Surrogate-model predictions

formula; theory; remark; work of separation [J/m²]
P42/mnm Ti2N(110) on P63/mmc MoTe2(0001); ML-r2SCAN+rVV10; this method failed a lab check: work of separation; 1.84
Ho(0001)/tetragonal ZrO₂(001) interface; ML-r2SCAN+rVV10; this method failed a lab check: work of separation; 2.22
BaSnO₃(100)/GaP(100) interface; ML-r2SCAN+rVV10; -; 1.39
NiS(11-20)/Cu₃AsS₄(010) interface; ML-r2SCAN+rVV10; this method failed a lab check: work of separation; 0.6
MgAg(110)/Ir₃Si(110) interface; ML-r2SCAN+rVV10; -; 3.81
I4/m Hf5Te4(110) on P21/c LaTaO4(100); ML-r2SCAN+rVV10; this method failed a lab check: work of separation; 0.94
Co₂B(110)/Zr₅Te₆(11-20) interface; ML-r2SCAN+rVV10; -; 3.44
MgB₂(10-10)/KO(110) interface; ML-r2SCAN+rVV10; this method failed a lab check: work of separation; 2.05
CoAl(110)–δ-MoN-structured MoN(10−11) interface; ML-r2SCAN+rVV10; this method has passed no lab check, and failed one on pairs that react; 3.8
KMnF₃(100)/Cu₃TaTe₄(100) interface; ML-r2SCAN+rVV10; -; 0.68
Hf₃Te₂(001)/Pt(111) interface; ML-r2SCAN+rVV10; -; 1.33
MoB₂(10-14)/Co₂FeAl(100) interface; ML-r2SCAN+rVV10; -; 3.89
NaCl(110)/AlInP₂(112) [zincblende (110)] interface; ML-r2SCAN+rVV10; -; 0.84
Hf₂S(0001)/LaInO₃(110) interface; ML-r2SCAN+rVV10; this method failed a lab check: work of separation; 3.71
FePt(100)/SrTl(100) interface; ML-r2SCAN+rVV10; -; 2.61
MoSi₂(001)/NbIr(110) interface; ML-r2SCAN+rVV10; -; 4.55